Surrogate-model predictions

ML-r2SCAN+rVV10 predicts that Pm-3m ScAl3(100) on F-43m CdSe(100) (remark: this method failed a lab check: work of separation) has a W$_{sep}$ of 1.33 J/m^2.
ML-r2SCAN+rVV10 gives ZrC(100) grown on MgF$_2$(101) (remark: this method failed a lab check: work of separation) a W$_{sep}$ of 0.64 J/m^2.